Values estimated by a neural network for real and hypothetical materials

| compound | symmetry | method | remark | estimated band gap [eV] |
|---|---|---|---|---|
| InCa<sub>3</sub>As<sub>2</sub>N | #71 | ML-hybrid DFT (HSE06) | - | 0.10 |
| Cs10Ge4S3 | P-42m | ML-hybrid DFT (HSE06) | - | 1.50 |
| Co<sub>4</sub>V<sub>3</sub>SeI<sub>5</sub>Br<sub>10</sub> | #2 | ML-hybrid DFT (HSE06) | - | 1.93 |
| CsBO<sub>2</sub> | #92 | ML-hybrid DFT (HSE06) | - | 5.85 |
| FeH<sub>4</sub>SnCl<sub>3</sub> | #146 | ML-hybrid DFT (HSE06) | - | 2.56 |
| Cd<sub>2</sub>AgIO<sub>6</sub> | #146 | ML-hybrid DFT (HSE06) | - | 1.39 |
| WAlNbCa<sub>2</sub>N<sub>6</sub> | #36 | ML-hybrid DFT (HSE06) | - | 3.13 |
| YTaIr2Sb2 | I-42d | ML-hybrid DFT (HSE06) | - | 1.32 |
| IH<sub>4</sub>Pm(C<sub>2</sub>O<sub>4</sub>)<sub>2</sub>·2H<sub>2</sub>O | #181 | ML-hybrid DFT (HSE06) | 4f levels left out | 4.48 |
| TlAl31N32 | P-43m | ML-hybrid DFT (HSE06) | - | 4.27 |
| Si<sub>2</sub>TeS<sub>3</sub> | #14 | ML-hybrid DFT (HSE06) | - | 2.90 |
| Tl<sub>2</sub>(P<sub>2</sub>H<sub>6</sub>)F<sub>8</sub>·2H<sub>2</sub>O | #2 | ML-hybrid DFT (HSE06) | - | 5.89 |
| BaBIO6 | P312 | ML-hybrid DFT (HSE06) | - | 4.58 |
| MnNiCO<sub>4</sub> | #62 | ML-hybrid DFT (HSE06) | - | 4.43 |
| ScPaSe4 | C2/m | ML-hybrid DFT (HSE06) | - | 1.87 |
| In<sub>2</sub>FeSeS<sub>3</sub> | #2 | ML-hybrid DFT (HSE06) | - | 1.90 |
| TaGeHWO<sub>7</sub> | #11 | ML-hybrid DFT (HSE06) | - | 3.93 |
| Ba<sub>5</sub>P<sub>2</sub>OSe | #36 | ML-hybrid DFT (HSE06) | - | 1.44 |
| Ca4Cu12AgW2Au | P1 | ML-hybrid DFT (HSE06) | - | 0.00 |
| LiSi<sub>2</sub>O<sub>3</sub>N | #7 | ML-hybrid DFT (HSE06) | - | 6.52 |
| CaBa<sub>2</sub>Te<sub>3</sub> | #164 | ML-hybrid DFT (HSE06) | - | 2.15 |
| Na<sub>2</sub>Te<sub>4</sub>O<sub>9</sub> | #2 | ML-hybrid DFT (HSE06) | - | 4.22 |
| Bi<sub>4</sub>Li<sub>2</sub>O<sub>7</sub> | #15 | ML-hybrid DFT (HSE06) | - | 3.44 |
| C8H10Li2O10 | P21/c | ML-hybrid DFT (HSE06) | - | 5.55 |
| BiRh<sub>2</sub>Zr<sub>2</sub>As | #6 | ML-hybrid DFT (HSE06) | - | 1.32 |
| Ti15O14N7 | P2/m | ML-hybrid DFT (HSE06) | - | 0.00 |
| TiTe<sub>2</sub>O<sub>6</sub> | #14 | ML-HSE06 with spin-orbit coupling | - | 3.93 |
| Ac<sub>2</sub>Rh<sub>3</sub> | #15 | ML-hybrid DFT (HSE06) | - | 0.00 |
| Ca2O(O3) | Cmcm | ML-DD-RSH-CAM with spin-orbit coupling | - | 7.14 |
| Fr<sub>2</sub>H<sub>3</sub>Br<sub>5</sub> | #12 | ML-hybrid DFT (HSE06) | - | 5.15 |
| Cr<sub>4</sub>Cu<sub>3</sub>SrO<sub>12</sub> | #204 | ML-hybrid DFT (HSE06) | - | 0.00 |
| C<sub>3</sub>H<sub>7</sub>NO<sub>5</sub> | #14 | ML-hybrid DFT (HSE06) | - | 5.86 |